Surrogate-model predictions for materials that may not exist (not simulated directly)

NdTeO3Br (space group P4/nmm), O vacancy by ML-r2SCAN with HSE06 band edges (remark: further charges may be stable; 4f levels left out) => transition level above valence band (+1/0) 1.56 eV
intermetallic Au8Cu3 (space group R-3m) by ML-r2SCAN => bulk modulus 152 GPa